Estimates, from a fitted model

Columns: ML-estimated bulk modulus [GPa]; ML-estimated formation enthalpy [eV/at.]; ML-estimated θ_D [kelvins]
SrTiGe3O9: 103 -2.45 450
Ta0.03W0.97B: 368 -0.39 550
MgH: 43.4 -0.12 560
Tb2CaO4: 119 -3.68 410
Cr0.309Mo1.751S3: 103 -0.85 380
MnNiAs: 99 -0.36 290
Tb4Lu2S2O13: 128 -3.21 370
GaErC: 117 -0.53 350
Eu2S4O15: 46.1 -2.09 330
RbCoCl2.55Br0.45 (P63/mmc): 20.9 -1.54 180
ErVTe4: 35.8 -0.79 170
Sm2Rh5F21: 49.2 -2.48 290
P4H4NO6F: 18.4 -1.56 300
Ti0.7W0.3C: 288 -0.77 780
HgS0.8Se0.2: 56 -0.23 150
Y4Si3: 79 -0.85 370